Approximate values from a learned model for materials that may not exist.

Formula	Space group	System	Functional	Remark	Result
sperrylite (platinum diarsenide)	-	S-for-As substitution	ML-r2SCAN with HSE06 band edges	further charges may be stable	trap level E<sub>t</sub> − E<sub>v</sub> (+1/0) 0.6 eV
MoO<sub>3</sub>(100)/Ge(111) heterojunction, fit 2	-	-	ML-r2SCAN+rVV10 with HSE06 band edges	-	E<sub>v</sub>(MoO<sub>3</sub>) - E<sub>v</sub>(Ge) -2.7 eV
monoclinic Mg<sub>2</sub>Zr<sub>2</sub>ZnO<sub>7</sub>	C2	-	ML-r2SCAN, without spin-orbit coupling, over all directions	-	conduction-band effective mass 1.1 m_e
C9H12N6OS	P-1	-	ML-r2SCAN	-	low-frequency dielectric constant 4.2